Estimates, from a fitted model

Columns: ML-estimated band gap [electron-volts]; ML-estimated highest zone-centre phonon frequency [cm⁻¹]; ML-estimated volume per atom [Å³ per atom]; ML-estimated melting temperature [K]; ML-estimated thermal conductivity [W m⁻¹ K⁻¹]
Ba4TaSbI4O7 3.22, 780, 25.2, 1508, 0.80
TbSI 3.37, 290, 32.8, 1654, 1.58
VCu3S3.96Se0.04 1.36, 450, 19.51, 1357, 4.26
Rb2NaHoBr6 [Fm-3m] 5.33, 200, 34.8, 1009, 0.63
B14Rb9Se 1.97, 1400, 21.5, 1241, 3.51
AlInPbO4 3.17, 800, 13.72, 1563, 2.59
OsC4S4 [P21/c] 2.61, 1500, 21.5, 693, 5.7
Na2.25Li0.75MoO4F 4.66, 960, 13.68, 1016, 1.77
BaSnCl0.24O0.08F3.76 4.52, 530, 18.22, 896, 0.75
La0.9Ce0.1Br2.25I0.75 [P63/m] 4.02, 180, 33.4, 990, 0.66
BaNa6O4 [P63mc] 3.66, 410, 15.72, 1269, 2.46
Al0.11In0.89P 1.63, 390, 24.8, 1283, 12.6
Ni0.92Sr0.08Cr2O4 2.86, 680, 10.24, 2180, 7.2
potassium hexabromopalladate(IV) [P4/mnc] 1.59, 260, 30.0, 688, 0.78
Ce0.9Sm0.1O1.925 3.17, 520, 13.46, 2701, 7.8
Cs4Zr3B6O17 5.29, 1300, 14.74, 1539, 2.33